Output of a DFT surrogate for known or invented materials (not simulated directly).

Calculations on CaEuB2Rh2ClO2 [Imm2, orthorhombic] with ML-HSE06 yield a predicted band gap of 0.00 eV. With ML-HSE06, we obtain for Ag6HgAuSeF4 [Fddd, orthorhombic] a predicted band gap of 0.00 eV. Calculations on Nb2NiS6 [C2/m, monoclinic] with ML-HSE06 yield a predicted band gap of 0.00 eV. Calculations on Ce2Ta3B12Mo3PtC2 [Pmm2] with ML-HSE06 yield a predicted band gap of 0.00 eV. Calculations on KLiCrO4 [Pna2_1, orthorhombic] with ML-HSE06 yield a predicted band gap of 4.50 eV. Calculations on Sn4W7S14Cl8 [P3, trigonal] with ML-HSE06+D3 yield a predicted band gap of 2.05 eV. Calculations on SrCd3SiMo3F30 [Pnma, orthorhombic] with ML-HSE06+D3 yield a predicted band gap of 4.89 eV. Calculations on LuYN2 [R-3m, rhombohedral] with ML-PBE0 yield a predicted band gap of 1.60 eV. Calculations on B12IrWO24 [Pnma, orthorhombic] with ML-HSE06 yield a predicted band gap of 2.04 eV. Calculations on PbTm2O4 [P2, monoclinic] with ML-HSE06 (remark: 4f levels left out) yield a predicted band gap of 3.45 eV. With ML-HSEsol, we obtain for S2F2 [C2, monoclinic] a predicted band gap of 3.66 eV. With ML-HSE06, we obtain for ScAlF6 [R-3, rhombohedral] a predicted band gap of 9.51 eV. Calculations on AgGa4P3Se2 [P2] with ML-QSGW yield a predicted band gap of 2.05 eV. Calculations on La3SbP2 [Imma] with ML-HSE06 yield a predicted band gap of 0.00 eV. Calculations on Ge5As4P25 [C2, monoclinic] with ML-HSE06 yield a predicted band gap of 0.59 eV. Calculations on Sm2Se2Te [I4/mmm, tetragonal] with ML-HSE06 (remark: 4f levels left out) yield a predicted band gap of 0.90 eV.